Please note that all values here are machine-learned estimates of the indicated method's results, not actual calculations or measurements. Some random noise has been added.

Our ML-estimated HSE06 estimate of the interstitial trapping energy for the Zn_i defect added to a cluster of three P substituted next to a vacancy in Ge (remark: all defects neutral) is 4.8 eV.
With exchange and correlation described by ML-estimated HSE06, the neutral-state binding energy for the Pt interstitial in the first coordination shell of Mo on a host lattice site in Si is 1.6 eV.
Here the neutral complex binding energy for Mn on the Si sublattice in the first coordination shell of vanadium substituting for Si in SiGe (F-43m) is given by ML-estimated HSE06 as 1.42 eV.
Method: ML-estimated HSE06; property: trapping energy (energy released when the neutral cluster binds one more neutral interstitial); structure: a monovacancy with three Zn substituted in its first shell in Si (Fd-3m) after capturing one C atom in an interstitial position; value: 2.94 eV.
According to ML-estimated HSE06, the pair binding strength (energy by which the neutral pair lies below its separate neutral constituents) for interstitial B as a nearest neighbour of one Cr atom in an interstitial position in SiGe equals 2.0 eV.
Within the ML-estimated HSE06 approximation, the defect-pair binding energy for the nearest-neighbour pair of substitutional Ta on the Si site and the Na_Si substitutional defect in SiGe, ordered as zinc blende (the real alloy is random) (remark: all defects neutral) takes the value about 1.4 eV.
Result for a vacancy decorated with four Sb on adjacent substitutional sites in Ge (Fd-3m) after capturing an interstitial Pd atom (remark: all defects neutral), ML-estimated HSE06 level, binding energy of the added interstitial: 1.46 eV.
[ML-estimated HSE06] The interstitial binding energy (relative to the existing neutral cluster and a distant neutral interstitial, positive if bound) for Si containing an extra N atom between lattice sites attached to a monovacancy with four B substituted in its first shell is 1.6 eV.
What does ML-estimated HSE06 give for the pairwise binding energy of the nearest-neighbour configuration of substitutional Ba and one N atom in an interstitial position in germanium (remark: all defects neutral)? 2.1 eV.
The ML-estimated HSE06 number for the trap binding energy (last interstitial only, all species neutral, positive if trapped) of a single H interstitial added to a complex of one vacancy and three Mg on adjoining lattice sites in Si is 2.38 eV.
For a complex of Hf at a site normally held by Si and Nb occupying one Si site at nearest-neighbour separation in SiGe, ordered as zinc blende (the real alloy is random) (remark: all defects neutral), the pair binding energy expected from ML-estimated HSE06 is about 0.0 eV.
This section concerns the 1NN complex of the F interstitial with substitutional Mg in Ge, whose pair binding strength (energy by which the neutral pair lies below its separate neutral constituents) in ML-estimated HSE06 is about 1.5 eV.
We report the ML-estimated HSE06 binding energy (neutral pair relative to its separate neutral parts, positive if bound) for the nearest-neighbour pair of O occupying one Si site and the Ag-on-Ge substitution in SiGe, ordered as zinc blende (the real alloy is random) as about 1.9 eV.
With ML-estimated HSE06, the binding energy (neutral pair relative to its separate neutral parts, positive if bound) for substitutional Fe on the Ge site and a single Mn interstitial in adjacent positions in the Ge (Fd-3m) lattice is 2.0 eV.
